Surrogate-model predictions

wurtzite AlN (space group P63mc), Be on Al's site next to Fe on Al's site
functional: surrogate HSE06
charge-neutral pair binding energy: 0.29 eV

Hf0.5Zr0.5O2 in hafnia's polar orthorhombic form, with Hf and Zr in alternate (001) planes, single Sr atom replacing Zr immediately neighbouring an extra Cr atom between lattice sites
functional: estimated HSE06
reaction energy gain for Sr_Zr(-2) + Cr_i(+4) → Sr_Zr–Cr_i(+2): 1.95 eV

monoclinic ZrO2, single La atom replacing Zr as a nearest neighbour of the Li-on-Zr substitution
functional: surrogate HSE06
binding energy (positive if they attract) (La_Zr(-1) + Li_Zr(-1) → La_Zr–Li_Zr(-2)): 0.79 eV

diamond, Cl interstitial beside P in place of one C atom
functional: estimated HSE06
binding energy of the 0 complex: 1.62 eV